Estimates from a network trained on simulations for possibly hypothetical materials:

| Formula | Functional | Remark | Hole barrier from the first layer into the second [eV] |
|---|---|---|---|
| GaAs<sub>1−x</sub>Sb<sub>x</sub> (x = 0.8125)/In<sub>x</sub>Al<sub>1−x</sub>Sb (x = 0.0625) heterostructure grown on InAs(001) | ML-HSE06 + SOC | this method failed a lab check | 0.33 |